Predictions of a model fitted to DFT for possibly hypothetical materials.

ML-r2SCAN+rVV10 run on TlPuAc2Rb2S6 (C2221, No. 20), temperature: 300 finished: lattice contribution to the thermal conductivity at 300 K (directional average, single isotope per element, r2SCAN + BTE) = 1.1 W/m-K
ML-r2SCAN+rVV10 run on Sn3Ge3As8 (Pnnm), at 300 K finished: lattice contribution to thermal conductivity in the isotopically pure limit = 7 W/m-K
ML-DFT (r2SCAN) run on beryllium silicate (I-42m, No. 121), temperature: 300 finished: lattice contribution to the thermal conductivity at 300 K (directional average, single isotope per element, r2SCAN + BTE) = 95 W/m-K
ML-DFT (r2SCAN) run on GaCu2Na3O6 (C2/m, No. 12), temperature: 300 finished: lattice contribution to the thermal conductivity at 300 K (directional average, single isotope per element, r2SCAN + BTE) = 11 W/m-K
ML-DFT (r2SCAN) run on beta-zirconium molybdate, evaluated at temperature T = 300 K finished: lattice contribution to thermal conductivity in the isotopically pure limit = 2.9 W/m-K
ML-DFT (r2SCAN) run on Be2MgBaSi4P8 (P1, No. 1), evaluated at temperature T = 300 K finished: lattice contribution to thermal conductivity in the isotopically pure limit = 8 W/m-K
ML-DFT (r2SCAN) run on Ga9Ge2O16(BO3) (Cm) finished: lattice contribution to the thermal conductivity at 300 K (directional average, single isotope per element, r2SCAN + BTE) = 7 W/m-K
ML-DFT (r2SCAN) run on wolframite-type W2ScNaO8, evaluated at temperature T = 300 K finished: lattice contribution to thermal conductivity in the isotopically pure limit = 3.1 W/m-K
ML-DFT (r2SCAN) run on Mg2ScN2H (R3m), at 300 K finished: lattice contribution to thermal conductivity in the isotopically pure limit = 23 W/m-K
ML-DFT (r2SCAN) run on Sb2AsP15 (Pbcn, No. 60) finished: lattice contribution to the thermal conductivity at 300 K (directional average, single isotope per element, r2SCAN + BTE) = 4 W/m-K
ML-DFT (r2SCAN) run on Cu3GaO3 (Immm), temperature: 300 finished: lattice contribution to the thermal conductivity at 300 K (directional average, single isotope per element, r2SCAN + BTE) = 8 W/m-K
ML-DFT (r2SCAN) run on strontium yttrium tantalate (R3m, No. 160) finished: lattice contribution to the thermal conductivity at 300 K (directional average, single isotope per element, r2SCAN + BTE) = 2.4 W/m-K
ML-DFT (r2SCAN) run on Ca3BN3 (Pbca, No. 61), evaluated at temperature T = 300 K finished: lattice contribution to thermal conductivity in the isotopically pure limit = 4 W/m-K
ML-r2SCAN+rVV10 run on CdZn2CaTe4 (P-1, No. 2), evaluated at temperature T = 300 K finished: lattice contribution to thermal conductivity in the isotopically pure limit = 1.0 W/m-K
ML-DFT (r2SCAN) run on CdGaSbTe (Pmn21), temperature: 300 finished: lattice contribution to the thermal conductivity at 300 K (directional average, single isotope per element, r2SCAN + BTE) = 6 W/m-K
ML-r2SCAN+U+rVV10 run on ordered In0.5Ga0.5F2 (C2/m, No. 12), evaluated at temperature T = 300 K finished: lattice contribution to thermal conductivity in the isotopically pure limit = 1.4 W/m-K
ML-DFT (r2SCAN) run on Al3LaMgO7 (Cmm2, No. 35), evaluated at temperature T = 300 K finished: lattice contribution to thermal conductivity in the isotopically pure limit = 4 W/m-K
ML-DFT (r2SCAN) run on Al3OF7 (Cmcm, No. 63) finished: lattice contribution to the thermal conductivity at 300 K (directional average, single isotope per element, r2SCAN + BTE) = 11 W/m-K
ML-r2SCAN+rVV10 run on ZnLi2SiTe4 (I-42m, No. 121) finished: lattice contribution to the thermal conductivity at 300 K (directional average, single isotope per element, r2SCAN + BTE) = 6 W/m-K
ML-r2SCAN+U run on MnSr2SbO6 (I4/m, No. 87), evaluated at temperature T = 300 K finished: lattice contribution to thermal conductivity in the isotopically pure limit = 4 W/m-K
ML-r2SCAN+rVV10 run on BiGaInSe4 (P4/nnc), at 300 K finished: lattice contribution to thermal conductivity in the isotopically pure limit = 2.2 W/m-K
ML-r2SCAN+U run on Mg2V3O8 (P1), at 300 K finished: lattice contribution to thermal conductivity in the isotopically pure limit = 8 W/m-K
ML-DFT (r2SCAN) run on SnMgAsP (Cc, No. 9), temperature: 300 finished: lattice contribution to the thermal conductivity at 300 K (directional average, single isotope per element, r2SCAN + BTE) = 14 W/m-K
ML-DFT (r2SCAN) run on cadmium cobaltite spinel, temperature: 300 finished: lattice contribution to the thermal conductivity at 300 K (directional average, single isotope per element, r2SCAN + BTE) = 24 W/m-K
ML-DFT (r2SCAN) run on selenium trioxide (Pnna, No. 52), evaluated at temperature T = 300 K finished: lattice contribution to thermal conductivity in the isotopically pure limit = 5 W/m-K
ML-DFT (r2SCAN) run on NiKClO6 (P312, No. 149), evaluated at temperature T = 300 K finished: lattice contribution to thermal conductivity in the isotopically pure limit = 7 W/m-K
ML-DFT (r2SCAN) run on GeSi8C9 (I-4m2, No. 119), temperature: 300 finished: lattice contribution to the thermal conductivity at 300 K (directional average, single isotope per element, r2SCAN + BTE) = 258 W/m-K
ML-DFT (r2SCAN) run on SiCd6O8 (Fm-3m, No. 225) finished: lattice contribution to the thermal conductivity at 300 K (directional average, single isotope per element, r2SCAN + BTE) = 4 W/m-K
ML-DFT (r2SCAN) run on CuAgBaSiTe4 (P31, No. 144) finished: lattice contribution to the thermal conductivity at 300 K (directional average, single isotope per element, r2SCAN + BTE) = 0.6 W/m-K
ML-r2SCAN+rVV10 run on In3Cd12K3AsP11 (P-1, No. 2) finished: lattice contribution to the thermal conductivity at 300 K (directional average, single isotope per element, r2SCAN + BTE) = 0.8 W/m-K
ML-DFT (r2SCAN) run on SnAg6Zn3Ge2S12 (Cmc21, No. 36), evaluated at temperature T = 300 K finished: lattice contribution to thermal conductivity in the isotopically pure limit = 0.5 W/m-K